| formula | symmetry | method | remark | predicted energy gap [eV] |
|---|---|---|---|---|
| Cs$_3$Rb$_7$Ca$_7$Ta$_{14}$O$_{43}$ | Fm-3m | ML-r²SCAN | - | 0.00 |
| Hf$_4$Mn$_4$VCuO$_{10}$ | C2/c | ML-r2SCANh | - | 1.74 |
| Y3Cu2In7 | R-3m | ML-r²SCAN | - | 0.00 |
| Pd$_4$MnGa$_7$ | P-43m | ML-r²SCAN | - | 0.00 |
| Dy$_4$Bi$_2$SeP | P2/m | ML-r²SCAN | 4f levels left out | 0.00 |
| Tb$_2$RhPt | Imma | ML-r²SCAN | 4f levels left out | 0.00 |
| Ni8BAs2 | C2/m | ML-r²SCAN | - | 0.00 |
| BaSrAsBr | R3m | ML-r2SCAN+rVV10 | - | 1.50 |
| La$_7$Ti$_6$In$_9$O$_{36}$ | P-1 | ML-r²SCAN | - | 3.29 |
| RbBiCdCl$_6$ | P312 | ML-r2SCAN+rVV10 | - | 4.28 |
| C$_{10}$H$_{18}$Cl$_2$O$_2$ | P2$_1$ | ML-TASK | - | 6.37 |
| Sc2UAl3Ni5 | P21 | ML-r²SCAN | - | 0.00 |
| Rb$_2$Np$_3$NiBi$_4$O$_{18}$ | C2/c | ML-r2SCANh | - | 2.07 |
| ordered Sr$_{0.5}$Ca$_{0.5}$Br$_2$ | P2/c | ML-r2SCAN+rVV10 | - | 5.20 |
| In$_3$Hf$_2$N$_4$ | P-3m1 | ML-rev-vdW-DF2 | - | 0.00 |
| Os6C5 | C2/m | ML-r²SCAN | - | 0.00 |
| HfGeN2 | C2/m | ML-r²SCAN | - | 0.18 |
| ScCr$_6$GaGe$_5$ | Pm | ML-r²SCAN | - | 0.00 |
| Sc$_2$SiBSe | P6$_3$/mmc | ML-GGA-PBEsol | - | 0.00 |
| YCu$_6$O$_8$Br | Fm-3m | ML-r²SCAN | - | 0.00 |
| Ti$_3$Co$_4$S$_{10}$ | R3m | ML-r²SCAN | - | 0.00 |
| Co$_7$Ti$_5$O$_{18}$ | P1 | ML-r2SCAN+U+rVV10 | - | 1.20 |
| Ca3Bi2P4 | C2/m | ML-r2SCAN+rVV10 | - | 0.00 |
| Cs$_3$Sn$_4$InMo$_8$O$_{32}$ | P1 | ML-r²SCAN | - | 2.33 |
| Sc$_9$CuAg$_2$Pt$_2$Au$_4$ | C2/m | ML-r²SCAN | - | 0.00 |
| GeAs2O5 | Cmc21 | ML-r²SCAN | - | 3.81 |
| Ca$_2$MgNiSb$_4$Au$_4$ | Pm | ML-r²SCAN | - | 0.00 |
| LaCSb$_2$O$_6$ | Pmm2 | ML-r²SCAN | - | 2.46 |
| ordered Ti$_3$In$_{0.5}$Al$_{0.5}$ | P-6m2 | ML-r²SCAN | - | 0.00 |
| Pt$_7$B$_3$ | Fm-3 | ML-r²SCAN | - | 0.00 |
| CsTl$_2$AgBr$_4$ | Cmcm | ML-r2SCAN+rVV10 | - | 2.77 |
| ordered K$_{3.5}$Na$_{17.5}$Al$_{3.5}$Ga$_{0.5}$As$_{11}$ | C222$_1$ | ML-r²SCAN | - | 1.16 |